ML-r2SCAN with HSE06 band edges gives $\mathrm{Co_{Mg}}$ in double perovskite lanthanum magnesium titanate (under the most favorable growth conditions for the defect) (remark: further charges may be stable) a formation energy with the Fermi level at midgap of 0.02 eV. ML-r2SCAN0 predicts that Tl$_2$SnO$_3$ (thallium tin oxide) (Cmcm) (remark: without LO-TO splitting) has a highest-frequency Γ mode without LO–TO splitting of 655 1/cm. ML-HSE06 + SOC predicts that the AlAs$_{1-x}$P$_x$ (x = 0.125)/AlAs$_{1-x}$Sb$_x$ (x = 0.0625) heterojunction, coherently strained to (110)-oriented In$_{0.625}$Al$_{0.375}$As (remark: this method failed a lab check) has a valence band offset ΔE$_v$ (positive if lower in AlAs$_{0.9375}$Sb$_{0.0625}$) of -0.12 eV. ML-r2SCAN+rVV10 predicts that antifluorite sodium polonide has an electron band mass of 0.162 m_e. ML-HSE06 gives Li$_2$Mg$_5$SnS$_7$ (lithium magnesium tin sulfide) (C2/m) an optical permittivity ε$_{opt}$ of 5.78. ML-r²SCAN gives PrSCl (P4/nmm) an incompressibility of 72 GPa. ML-r2SCAN+rVV10 with HSE06 band edges gives Ni(111) deposited on CaWO$_4$(112) (scheelite type) an n-SBH of 1.42 eV. ML-r²SCAN predicts that Ti$_5$CuZn$_2$ intermetallic (I4/mmm) has a ħω_p of 2.85 eV. ML-r²SCAN gives Ba$_3$PdSn intermetallic (Fmmm) a ħω_p of 1.34 eV. ML-r²SCAN predicts that Ca$_5$Cu$_2$Au intermetallic (I4/mcm) has a ħω_p of 2.95 eV. ML-r2SCAN+rVV10 with HSE06 band edges predicts that $\mathrm{Co_{Zn}}$ in ordered Cd$_{0.5}$Zn$_{0.5}$Te (Cm) (under the most favorable growth conditions for the defect) (remark: further charges may be stable) has a formation energy with the Fermi level at midgap of 0.34 eV. ML-PBEsol gives Ba$_9$Sc$_4$Sn$_3$Ir$_2$ intermetallic (P$\bar{3}$1m) a ρ(300 K) of 149 μΩ cm.